# ML estimates for possibly hypothetical materials (not simulated directly)

When Ca3Al3Bi2 [Cmcm] is calculated with ML-DFT (r2SCAN), the interband ε2 (2 eV) is 18.
When tetragonal Ge2 Ni2 V1 [I4/mmm, no. 139] is calculated with ML-DFT (r2SCAN), the interband ε2 (2 eV) is 19.
When Cd3Sn2Bi2 [P3m1] is calculated with ML-r2SCAN+rVV10, the interband ε2 (2 eV) is 28.
When rhombohedral Co7 Nb6 [R-3m, no. 166] is calculated with ML-DFT (r2SCAN), the interband ε2 (2 eV) is 30.
When Zn2Si3 [P63/mmc] is calculated with ML-DFT (r2SCAN), the interband ε2 (2 eV) is 17.
When tetragonal Mn2 Pd5 Zn1 [I4/mmm, no. 139] is calculated with ML-DFT (r2SCAN), the interband ε2 (2 eV) is 27.
When Sc13Ge16 [Cmmm] is calculated with ML-DFT (r2SCAN), the interband ε2 (2 eV) is 20.
When orthorhombic B2 Mo6 Si1 [Immm, no. 71] is calculated with ML-DFT (r2SCAN), the interband ε2 (2 eV) is 26.
When orthorhombic Ca2 Pt3 Si5 [Ibam, no. 72] is calculated with ML-DFT (r2SCAN), the interband ε2 (2 eV) is 13.
When orthorhombic ordered Ti2BiBTe0.5S0.5 [Pmmn, no. 59] is calculated with ML-DFT (r2SCAN), the interband ε2 (2 eV) is 17.
We ran ML-DFT (r2SCAN) on orthorhombic Mg1 Pt4 Rh1 [Cmmm, no. 65] and found that its interband ε2 (2 eV) is 24.
When tetragonal Ir1 Ni4 Pd5 [P4/mmm, no. 123] is calculated with ML-DFT (r2SCAN), the interband ε2 (2 eV) is 20.
When tetragonal As4 La5 [I4/m, no. 87] is calculated with ML-DFT (r2SCAN), the interband ε2 (2 eV) is 8.
We ran ML-DFT (r2SCAN) on cubic Al1 Ca1 La1 Mg1 [F-43m, no. 216] and found that its interband ε2 (2 eV) is 25.
When tetragonal Ba3 O7 Ru2 [I4/mmm, no. 139] is calculated with ML-DFT (r2SCAN), the interband ε2 (2 eV) is 0.63.
We ran ML-DFT (r2SCAN) on trigonal Ga3 Mg4 Pd7 Pt3 Sn2 [P3m1, no. 156] and found that its interband ε2 (2 eV) is 10.
We ran ML-DFT (r2SCAN) on orthorhombic In3 Se6 Si2 Y4 [Pmmn, no. 59] and found that its interband ε2 (2 eV) is 8.
We ran ML-DFT (r2SCAN) on orthorhombic Ge2 Nb8 S24 V5 [Cmmm, no. 65] and found that its interband ε2 (2 eV) is 9.
We ran ML-DFT (r2SCAN) on Ba7Y35ScZn7 [R-3m] and found that its interband ε2 (2 eV) is 16.
When cubic Fe1 Pt1 V1 Zn1 [F-43m, no. 216] is calculated with ML-DFT (r2SCAN), the interband ε2 (2 eV) is 27.
When Ca2Au2Ag [C2/c] is calculated with ML-DFT (r2SCAN), the interband ε2 (2 eV) is 10.
We ran ML-DFT (r2SCAN) on Ag3Au2Mn9 [C2/m] and found that its interband ε2 (2 eV) is 18.
We ran ML-DFT (r2SCAN) on monoclinic B4 Cr1 Mo1 [C2/m, no. 12] and found that its interband ε2 (2 eV) is 22.
When Hf6SbAs3P2 [C2/m] is calculated with ML-DFT (r2SCAN), the interband ε2 (2 eV) is 14.
When rhombohedral Al3 Cr3 Ni2 Ti2 V13 [R3m, no. 160] is calculated with ML-DFT (r2SCAN), the interband ε2 (2 eV) is 29.
We ran ML-DFT (r2SCAN) on Ba2AgGa3 [Cm] and found that its interband ε2 (2 eV) is 18.
We ran ML-DFT (r2SCAN) on HfNbP [Pnma] and found that its interband ε2 (2 eV) is 23.
We ran ML-DFT (r2SCAN) on tetragonal Al1 Ir2 Mg1 Sr2 [I-42m, no. 121] and found that its interband ε2 (2 eV) is 19.
When orthorhombic La2 Pt1 Si3 [Fmmm, no. 69] is calculated with ML-DFT (r2SCAN), the interband ε2 (2 eV) is 18.
We ran ML-DFT (r2SCAN) on cubic Pd3 Ti1 [Pm-3m, no. 221] and found that its interband ε2 (2 eV) is 49.
When orthorhombic B2 Sc2 W1 [Cccm, no. 66] is calculated with ML-DFT (r2SCAN), the interband ε2 (2 eV) is 13.
When orthorhombic Au3 Ca4 Cu1 [Pmm2, no. 25] is calculated with ML-DFT (r2SCAN), the interband ε2 (2 eV) is 8.